Task: estimate the ML-DFT (r2SCAN) result for Ga8Pt7Ge2SiS14 in Fmm2, #42.
Answer: bulk modulus 98 GPa

Task: estimate the ML-r2SCAN+U result for Sr2LaMn2O7 in I4mm, #107.
Answer: estimated band gap 0.0 eV

Task: estimate the ML model of a dielectric-dependent hybrid with spin–orbit coupling result for CaTiO3/BaSn0.5Ge0.5O3 on SrHfO3(001) (remark: this method failed a lab check).
Answer: electron barrier from the first layer into the second -2.0 eV

Task: estimate the ML-r2SCAN+rVV10 result for Eu2Cl3Br in P3m1.
Answer: hole mass 28 m_e

Task: estimate the ML-r2SCAN+U result for La2CuNiO6 in P-1, #2.
Answer: formation energy -2.4 eV/atom

Task: estimate the ML-r2SCAN+rVV10 result for Pnnm InS (101) with a P-3m1 CaCd2As2 (0001) overlayer (remark: this method failed a lab check).
Answer: work of separation 0.8 J/m²

Q: What does ML-hybrid DFT (HSE06) give for ScSCl in I4_122, #98?
A: The estimated band gap is 3.2 eV.

Q: What does ML-DFT (r2SCAN) give for CaBeO2 (100) in Pna2_1, #33 (from the bulk band edges)?
A: The ionization potential is 4.8 eV.

Task: estimate the ML-r2SCAN+rVV10 result for MoOsW2Se4S4 in P2_1/c, #14 (at 300 kelvin).
Answer: isotopically pure lattice thermal conductivity 51 W/(m K)

Task: estimate the ML-DFT (r2SCAN) result for Si26As15Te43S16 glass (remark: a learned potential made the glass).
Answer: static dielectric constant 10

Task: estimate the ML-DFT (r2SCAN) result for AlTc/a-ZrO2, with 7 interfacial O atoms per nm² (remark: a learned potential made the glass).
Answer: unrelaxed work of separation 3.3 J/m²

Q: What does ML-RPBE give for CaLaY4 (001) in C2/m, #12?
A: The adsorption energy of O by RPBE is -3.3 eV.